Output of a DFT surrogate for real and hypothetical materials:

[ML-r2SCAN+rVV10] orthorhombic Ca3AsN (110)/cubic Mg2Ge (111) interface (remark: this method failed a lab check): work per unit area to separate the interface into two free surfaces = 1.13 J m-2
[ML-r2SCAN+rVV10] TaN (10-10) [P-6m2]/CaSn2As2 (0001) [R-3m] interface (remark: this method failed a lab check): work per unit area to separate the interface into two free surfaces = 0.57 J m-2
[ML-r2SCAN+rVV10] P42/mnm MnO2(110) on P212121 BaSiO3(001) (remark: this method failed a lab check): work per unit area to separate the interface into two free surfaces = 0.88 J m-2
[ML-r2SCAN+rVV10] cubic TmTl (100)/tetragonal Bi2OS2 (001) interface (remark: this method failed a lab check): work per unit area to separate the interface into two free surfaces = 3.17 J m-2
[ML-r2SCAN+rVV10] I41/a ZrGeO4(001) on R-3m Sb2Te3(0001) (remark: this method failed a lab check): work per unit area to separate the interface into two free surfaces = 0.30 J m-2
[ML-r2SCAN+rVV10] Pnma CaZrO3(001) on Fm-3m Na2Se(110), fit 3 (remark: this method failed a lab check): work per unit area to separate the interface into two free surfaces = 0.87 J m-2
[ML-r2SCAN+rVV10] rhombohedral Bi2Te2S (0001)/trigonal TiS2 (0001) interface (remark: this method failed a lab check): work per unit area to separate the interface into two free surfaces = 0.27 J m-2
[ML-r2SCAN+rVV10] monoclinic MoO2 (10-1)/cubic TiRu (110) interface (remark: this method failed a lab check): work per unit area to separate the interface into two free surfaces = 3.49 J m-2
[ML-r2SCAN+rVV10] cubic Au (111)/monoclinic Ga2Se3 (010) interface (remark: this method failed a lab check): work per unit area to separate the interface into two free surfaces = 0.81 J m-2
[ML-r2SCAN+rVV10] tetragonal MgGeAs2 (001)/SiO2 (101) [I-42d] interface (remark: this method failed a lab check): work per unit area to separate the interface into two free surfaces = 1.99 J m-2
[ML-r2SCAN+rVV10] tetragonal Hf3Si2 (110)/cubic NiAl (110) interface (remark: this method failed a lab check): work per unit area to separate the interface into two free surfaces = 3.73 J m-2
[ML-r2SCAN+rVV10] R32 Ni3S2(21-31) on P-4m2 AlInAs2(001) [zincblende (100)] (remark: this method failed a lab check): work per unit area to separate the interface into two free surfaces = 0.93 J m-2
[ML-r2SCAN+rVV10] hexagonal Hf (10-10)/hexagonal CaAgAs (10-10) interface, coincidence cell 2 (remark: this method failed a lab check): work per unit area to separate the interface into two free surfaces = 2.85 J m-2
[ML-r2SCAN+rVV10] tetragonal TiAl (110)/orthorhombic W2C (101) interface (remark: this method failed a lab check): work per unit area to separate the interface into two free surfaces = 4.35 J m-2
[ML-r2SCAN+rVV10] tetragonal BaWO4 (101)/tetragonal CuGaSe2 (110) interface (remark: this method failed a lab check): work per unit area to separate the interface into two free surfaces = 0.48 J m-2
[ML-r2SCAN+rVV10] monoclinic Bi2Se3O10 (100)/trigonal La2O3 (0001) interface (remark: this method failed a lab check): work per unit area to separate the interface into two free surfaces = 0.73 J m-2
[ML-r2SCAN+rVV10] hexagonal CdSe (10-10)/cubic ZrMo2 (100) interface (remark: this method failed a lab check): work per unit area to separate the interface into two free surfaces = 2.56 J m-2
[ML-r2SCAN+rVV10] I4/mmm Y2BiO2(001) on F-43m AlSb(110) (remark: this method failed a lab check): work per unit area to separate the interface into two free surfaces = 1.83 J m-2
[ML-r2SCAN+rVV10] R-3m RbLaO2(0001) on R-3m NaInS2(10-14), fit 2 (remark: this method failed a lab check): work per unit area to separate the interface into two free surfaces = 0.17 J m-2
[ML-r2SCAN+rVV10] P4/mmm NbIr(101) on R-3m YOF(0001) (remark: this method failed a lab check): work per unit area to separate the interface into two free surfaces = 0.75 J m-2
[ML-r2SCAN+rVV10] Fm-3m CaTe(100) on Fm-3m Cu(100), fit 2 (remark: this method failed a lab check): work per unit area to separate the interface into two free surfaces = 1.21 J m-2
[ML-r2SCAN+rVV10] tetragonal MoB (001)/tetragonal CuBSe2 (110) interface (remark: this method failed a lab check): work per unit area to separate the interface into two free surfaces = 1.37 J m-2
[ML-r2SCAN+rVV10] tetragonal SrNb4O6 (001)/monoclinic NdNbO4 (110) interface (remark: this method failed a lab check): work per unit area to separate the interface into two free surfaces = 1.44 J m-2
[ML-r2SCAN+rVV10] cubic ZnSe2 (100)/monoclinic SrAl4O7 (110) interface (remark: this method failed a lab check): work per unit area to separate the interface into two free surfaces = 1.00 J m-2
[ML-r2SCAN+rVV10] cubic CaS (100)/tetragonal SrHCl (001) interface (remark: this method failed a lab check): work per unit area to separate the interface into two free surfaces = 0.45 J m-2
[ML-r2SCAN+rVV10] trigonal La2O2S (01-11)/cubic Nb (100) interface (remark: this method failed a lab check): work per unit area to separate the interface into two free surfaces = 1.72 J m-2
[ML-r2SCAN+rVV10] tetragonal TiAl (101)/cubic SrTiO3 (100) interface (remark: this method failed a lab check): work per unit area to separate the interface into two free surfaces = 2.31 J m-2
[ML-r2SCAN+rVV10] cubic GeTe (100)/rhombohedral GaGeTe (0001) interface (remark: this method failed a lab check): work per unit area to separate the interface into two free surfaces = 0.32 J m-2
[ML-r2SCAN+rVV10] tetragonal WO3 (001)/cubic BaZrO3 (100) interface (remark: this method failed a lab check): work per unit area to separate the interface into two free surfaces = 0.68 J m-2
[ML-r2SCAN+rVV10] P6/mmm LaCu2(0001) on I-42d AgGaS2(110) (remark: this method failed a lab check): work per unit area to separate the interface into two free surfaces = 2.03 J m-2
[ML-r2SCAN+rVV10] tetragonal CuBSe2 (101)/orthorhombic CsPbBr3 (010) interface (remark: this method failed a lab check): work per unit area to separate the interface into two free surfaces = 0.57 J m-2
[ML-r2SCAN+rVV10] tetragonal BaWO4 (001)/cubic MgO (100) interface (remark: this method failed a lab check): work per unit area to separate the interface into two free surfaces = 0.63 J m-2